Zr$_{0.47}$Ir$_{0.15}$Si$_{0.07}$P$_{0.31}$ metallic glass / ML-DFT-r2SCAN (remark: a learned potential made the glass) / energy of formation from the elements: -1.0 eV/atom
monolayer antimonene on Ru(10-11) / ML-r2SCAN+rVV10 / work per unit area to rigidly separate the interface: 2.8 J/m²
amorphous SiO2/HfO2 with an oxide layer of B, at 10.9×10¹⁴ cations/cm² / ML-DFT-r2SCAN (remark: a learned potential made the glass; this method failed a lab check; the HfO2 is largely crystalline) / V$_{t}$ shift: -0.14 V
Mg2LaZn3 (Fmmm) / ML-DFT-r2SCAN / Drude plasma energy ħΩ_p: 4.0 eV
a-Ge$_{0.37}$Si$_{0.07}$Se$_{0.24}$S$_{0.32}$ / ML-r2SCAN+rVV10 (remark: a learned potential made the glass) / density: 3.7 g/cc
diamond(001) contacted by Nb$_{5}$Sb$_{4}$ / ML-r2SCAN with HSE06 band edges (remark: this method failed a lab check) / Schottky barrier height for electrons: 4.1 eV
Cu$_{2}$ZnSiTe$_{2}$S$_{2}$ (C2), lithium-for-zinc substitution / ML-r2SCAN with HSE06 band edges (remark: further charges may be stable) / (-1/0) CTL above the VBM: 0.1 eV
MgBeNi$_{2}$Cl$_{6}$F$_{2}$ (P$\bar{1}$) / ML-DFT-HSE06 / optical dielectric constant: 2.8
In$_{0.625}$Ga$_{0.375}$As$_{0.4375}$P$_{0.5625}$/MgS$_{0.9375}$Se$_{0.0625}$ heterojunction, coherently strained to (001)-oriented Zn$_{0.125}$Cd$_{0.875}$Se / ML-HSE06+SOC (remark: this method failed a lab check) / barrier height for electrons going from In$_{0.625}$Ga$_{0.375}$As$_{0.4375}$P$_{0.5625}$ to MgS$_{0.9375}$Se$_{0.0625}$: 1.1 eV
GeV$_{2}$O$_{6}$ (P$\bar{3}$1m), temperature: 300 / ML-DFT-r2SCAN / Tr(κ$_{L}$)/3 of the isotopically pure material at room temperature (BTE, r2SCAN functional): 14 W/(m K)
CuAu(101) deposited on NaTaO$_{3}$(001) / ML-r2SCAN+rVV10 with HSE06 band edges / Schottky barrier height for electrons: 0.4 eV
NaPd$_{2}$S$_{3}$ (P$\bar{3}$m1), iron-for-palladium substitution / ML-r2SCAN+rVV10 with HSE06 band edges (remark: further charges may be stable) / (0/+1) CTL above the VBM: 0.7 eV
La6HfTi12FeCu5Ni3 (P63mc) / ML-DFT-r2SCAN / Drude plasma energy ħΩ_p: 1.7 eV
a-Ge–Se–S (10 at.% Ge, 20 at.% Se and 70 at.% S) / ML-r2SCAN+rVV10 (remark: a learned potential made the glass) / density: 2.7 g/cc
KInP$_{2}$S$_{7}$ (P$\bar{3}$m1) / ML-DFT-r2SCAN / electronic part of the relative permittivity at the r²SCAN level: 4.5
AuPaCl6 (P-1) / ML-DFT-HSE06 / estimated energy band gap: 3.1 eV
a-Ge$_{0.15}$Si$_{0.14}$Se$_{0.71}$ / ML-r2SCAN+D3 (remark: a learned potential made the glass) / form. energy: -0.2 eV/atom
ordered Ge$_{0.125}$Si$_{0.875}$ (I2$_{1}$3), (110) face / ML-DFT-r2SCAN / specific surface energy: 1.5 J/m²
aluminum orthoarsenate (P3$_{2}$21), (10$\bar{1}$0) face / ML-RPBE / ΔE_N (RPBE): 2.3 eV
AlAs(001) contacted by HfRu / ML-r2SCAN with HSE06 band edges (remark: this method failed a lab check) / Schottky barrier height for electrons: 0.8 eV
CsF(100) deposited on GeSe(001) / ML-r2SCAN+rVV10 with HSE06 band edges / barrier height for holes going from CsF to GeSe: -2.6 eV
amorphous Ge30Ga11Se29Te30 / ML-r2SCAN+D3 (remark: a learned potential made the glass) / form. energy: -0.2 eV/atom
monolayer GaS contacted by Co(0001) / ML-r2SCAN+rVV10 / work per unit area to rigidly separate the interface: 0.9 J/m²
Zr2PbHf (R3m) / ML-DFT-r2SCAN / Drude plasma energy ħΩ_p: 3.6 eV